Formula	Space group	Method	Formation enthalpy [eV per atom]
Hf6Ir2Ti	C2/m	ML-DFT (r2SCAN)	-0.5